Estimates from a network trained on simulations for known or invented materials (not first-principles results).

ML-r²SCAN+rVV10 gives BaGa2GeS6 (BGGS) [P3, trigonal] a hole density of states mass of 3.65 m_e.
ML-r²SCAN+rVV10 gives CsRb2KO2 [Pnnm, orthorhombic] a hole density of states mass of 6.4 m_e.
ML-r2SCAN gives Ba2PuTiO6 [Fm-3m] a hole density of states mass of 6.5 m_e.
ML-r²SCAN+rVV10 predicts that KTlAu2Te2 [Amm2] has a hole density of states mass of 0.81 m_e.
ML-r²SCAN+rVV10 gives Ge17H12ClNO5 [C2/c, monoclinic] a hole density of states mass of 3.09 m_e.
ML-r²SCAN+U gives Sr2Mg2NiHO12 [P21, monoclinic] a hole density of states mass of 8.7 m_e.
ML-r2SCAN gives Rb3Sr3VGa6CO20 [P-1, triclinic] a hole density of states mass of 13.1 m_e.
ML-r²SCAN+rVV10 gives Tl4CdAg4Hg3S12 [Cmcm, orthorhombic] a hole density of states mass of 1.71 m_e.
ML-r²SCAN+rVV10 gives Gd2H2IF3 [P3m1, trigonal] a hole density of states mass of 3.51 m_e.
ML-r²SCAN+rVV10 gives Cs5GaBiSb [P-1] a hole density of states mass of 4.1 m_e.
ML-r2SCAN gives Pb(BrO3)2 [P21, monoclinic] a hole density of states mass of 5.0 m_e.
ML-r²SCAN+U predicts that NaV(SO4)F2 [Pccn, orthorhombic] has a hole density of states mass of 7.7 m_e.
ML-r2SCAN predicts that Ga(IO3)3 (gallium iodate) [P63, hexagonal] has a hole density of states mass of 15.9 m_e.
ML-r²SCAN+rVV10 gives Cs2Na2PuSe4 [C222, orthorhombic] a hole density of states mass of 2.47 m_e.
ML-r2SCAN gives Rb2RuO3 [P63/m] a hole density of states mass of 32.6 m_e.
ML-r²SCAN+U gives MnAlZr2O5N [P31m, trigonal] a hole density of states mass of 11.3 m_e.
ML-r2SCAN gives Nb2Pt3Se8 [Pbam, orthorhombic] a hole density of states mass of 2.62 m_e.
ML-r²SCAN+rVV10 gives YTeAt [Pmmn, orthorhombic] a hole density of states mass of 0.76 m_e.
ML-r²SCAN+rVV10 predicts that BaYTe2F [P4/mmm, tetragonal] has a hole density of states mass of 0.78 m_e.
ML-r2SCAN predicts that RbAg2ScF6 [R-3, rhombohedral] has a hole density of states mass of 31.5 m_e.
ML-r²SCAN+rVV10 predicts that Ca14H28CdN2O12S2 [P-1, triclinic] has a hole density of states mass of 9.0 m_e.
ML-r2SCAN predicts that Ba8Sb10O33 [P2/c, monoclinic] has a hole density of states mass of 7.1 m_e.
ML-r2SCAN gives Zn3Zr2TiN6 [C2/m, monoclinic] a hole density of states mass of 0.92 m_e.
ML-r²SCAN+rVV10 predicts that C10H13N5O4 [P-4, tetragonal] has a hole density of states mass of 11.7 m_e.